| crystal | functional | γ_int [J/m^2] |
|---|---|---|
| Hf3Ge2 on Cd2SeTe(110) | ML-DFT (r2SCAN) | 0.51 |